Machine-learning estimates, not calculations

Task: estimate the ML-estimated DFT-HSE06 result for the Be_Zn–Mg_Zn complex in monoclinic indium gallium zinc oxide (InGaZnO4) [P2/m] (ordered alloy) (remark: shallow levels aren't counted).
Answer: charge-state transition level (0/1+) referenced to the VBM 0.31 eV

Task: estimate the estimated DFT-HSE06 result for B on In's site next to Mg on In's site in zinc-blende InP [F-43m].
Answer: pair binding energy (Fermi level in the middle of the gap, isolated defects minus complex) 0.02 eV

Task: estimate the estimated DFT-r2SCAN result for diffusion of interstitial Mn in rhombohedral aluminum oxide (Al2O3) [R-3c] (corundum, neutral charge state).
Answer: migration barrier 2.36 eV

Task: estimate the surrogate DFT-HSE06 result for the Te_As–Cr_i complex in gallium arsenide (GaAs).
Answer: pair binding energy (Fermi level at the conduction band minimum, isolated defects minus complex) 0.17 eV

Task: estimate the ML-predicted DFT-r2SCAN result for vacancy-mediated Ba diffusion on the Co sublattice in cubic cobalt silicide (CoSi2) [Fm-3m] (fluorite-type).
Answer: migration barrier 2.97 eV

Task: estimate the ML-estimated DFT-HSE06 result for the Ta_Mo–Cu_i complex in 2H-MoS2 [P63/mmc].
Answer: pair binding energy (neutral defects, isolated defects minus complex) 1.7 eV

Q: What does ML-estimated DFT-HSE06 give for the Fe_Hf–P_Zr complex in monoclinic ordered Hf0.5Zr0.5O2 [Pc] (ordered alloy) (remark: shallow levels aren't counted)?
A: The donor ionization energy (0/1+) is 4.55 eV.

Task: estimate the ML-DFT-HSE06 result for the Mn_i–O_i complex in diamond (C).
Answer: pair binding energy (Mn_i^{•} + O_i^{×} ⇌ (Mn_i–O_i)^{•}, isolated defects minus complex) 2.25 eV

Q: What does ML-DFT-HSE06 give for the Ba_Si–Ge_Si complex in α-quartz SiO2?
A: The pair binding energy (Ba_Si^{•} + Ge_Si^{×} ⇌ (Ba_Si–Ge_Si)^{•}, isolated defects minus complex) is 0.49 eV.

Task: estimate the ML-predicted DFT-r2SCAN result for As migration by the interstitial mechanism in HfO2 [P21/c] (monoclinic, charge +5).
Answer: migration barrier 2.77 eV

Task: estimate the ML-estimated DFT-r2SCAN result for Ta migration by the interstitial mechanism in SiC [F-43m] (3C, charge +2).
Answer: migration barrier 1.83 eV

Task: estimate the estimated DFT-HSE06 result for In on Zr's site next to Si on Zr's site in monoclinic ZrO2 [P21/c] (remark: shallow levels aren't counted).
Answer: donor ionization energy (0/1+) 4.63 eV

Task: estimate the surrogate DFT-HSE06 result for the Si_Ga–v_N complex in gallium nitride (GaN) (remark: shallow levels aren't counted).
Answer: charge-state transition level (2+/4+) under the CBM 3.1 eV

Task: estimate the estimated DFT-r2SCAN result for Sb migration by the interstitial mechanism in Ge [Fd-3m] (diamond-cubic, charge +1).
Answer: migration barrier 0.83 eV

Task: estimate the surrogate DFT-HSE06 result for the v_Ga–F_i complex in monoclinic Ga2O3.
Answer: pair binding energy (Fermi level in the middle of the gap, isolated defects minus complex) 0.94 eV

Task: estimate the surrogate DFT-HSE06 result for Be on In's site next to Te on O's site in bixbyite In2O3 [Ia-3] (remark: shallow levels aren't counted).
Answer: charge-state transition level (1+/3+) referenced to the VBM 1.47 eV